crystal & space group & functional & result \\
\hline
Ni4B3 on InAs(110) & - & ML-DFT-r2SCAN & interface energy 1.23 J/m² \\
Mo$_4$AlSe$_8$ & F$\bar{4}$3m & ML-r2SCAN+rVV10 & shear modulus 45.8 GPa \\